Machine-learning estimates, not calculations

{"compound": "cuprite Cu2O", "system": "(Ga_Cu–Mg_Cu) defect complex", "method": "ML-estimated DFT-HSE06", "E_bind ((Ga_Cu-Mg_Cu)⁺ formed from Ga_Cu⁰ + Mg_Cu⁺, energy cost of separating the pair) [eV]": 0.31}
{"compound": "bixbyite In2O3", "space_group": "Ia-3", "system": "Ca on In's site next to a vacancy of O", "method": "surrogate DFT-HSE06", "E_bind (neutral defects, energy cost of separating the pair) [eV]": 2.93}
{"compound": "α-quartz SiO2", "space_group": "P3221", "system": "Cd on Si's site next to Ge on Si's site", "method": "ML-predicted DFT-HSE06", "remark": "shallow levels aren't counted", "(0/-) level relative to the valence band maximum [eV]": 1.86}
{"compound": "rhombohedral Al2O3", "space_group": "R-3c, no. 167", "system": "diffusion of the Li_Al-V_Al complex, corundum, charge state -5", "method": "ML-estimated DFT-HSE06", "migration barrier [eV]": 2.16}
{"compound": "rutile SnO2", "space_group": "P4_2/mnm, no. 136", "system": "(Mn_Sn–Zn_Sn) defect complex", "method": "ML-estimated DFT-HSE06", "E_bind ((Mn_Sn-Zn_Sn)⁰ formed from Mn_Sn⁺ + Zn_Sn⁻, energy cost of separating the pair) [eV]": 1.43}
{"compound": "monoclinic Ga2O3", "system": "(Fe_Ga–Mo_Ga) defect complex", "method": "ML-predicted DFT-HSE06", "remark": "shallow levels aren't counted", "(0/-) level's depth below the conduction band minimum [eV]": 0.34}
{"compound": "m-HfO2", "system": "(Mo_Hf–Ta_Hf) defect complex", "method": "ML-DFT-HSE06", "E_bind ((Mo_Hf-Ta_Hf)³⁺ formed from Mo_Hf²⁺ + Ta_Hf⁺, energy cost of separating the pair) [eV]": -0.33}
{"compound": "rutile GeO2", "space_group": "P4_2/mnm, no. 136", "system": "(Ga_Ge–Te_O) defect complex", "method": "ML-estimated DFT-HSE06", "remark": "shallow levels aren't counted", "(4+/3+) level relative to the valence band maximum [eV]": 0.1}
{"compound": "BN", "space_group": "F-43m", "system": "Be migration by the interstitial mechanism, zinc-blende, charge 0", "method": "ML-DFT-r2SCAN", "migration barrier [eV]": 1.73}
{"compound": "ZnO", "system": "(F_O–K_i) defect complex", "method": "ML-estimated DFT-HSE06", "E_bind (EF at the CBM, energy cost of separating the pair) [eV]": -0.5}
{"compound": "4H-SiC", "space_group": "P63mc", "system": "Ca on Si's site next to vanadium (V, which isn't a vacancy) on C's site", "method": "estimated DFT-HSE06", "E_bind ((Ca_Si-vanadium_C)²⁻ formed from Ca_Si²⁻ + vanadium_C⁰, energy cost of separating the pair) [eV]": 0.7}
{"compound": "AlAs", "system": "N_i migration, charge state +1", "method": "estimated DFT-r2SCAN", "migration barrier [eV]": 1.47}
{"compound": "monoclinic ZnGaInO4", "space_group": "P2/m, no. 10", "system": "(Be_Zn–W_Zn) defect complex, ordered alloy structure", "method": "estimated DFT-HSE06", "remark": "shallow levels aren't counted", "(4+/3+) level relative to the valence band maximum [eV]": 1.61}
{"compound": "2H-WSe2", "space_group": "P63/mmc", "system": "La on W's site next to Nb on W's site", "method": "ML-predicted DFT-HSE06", "remark": "shallow levels aren't counted", "(-/2-) level relative to the valence band maximum [eV]": 0.89}
{"compound": "AlN", "system": "(Mn_Al–V_N) defect complex", "method": "ML-DFT-HSE06", "remark": "shallow levels aren't counted", "(2+/+) level relative to the valence band maximum [eV]": 1.15}
{"compound": "C", "space_group": "Fd-3m", "system": "O on C's site next to interstitial Li", "method": "estimated DFT-HSE06", "remark": "shallow levels aren't counted", "(+/0) level's depth below the conduction band minimum [eV]": 3.17}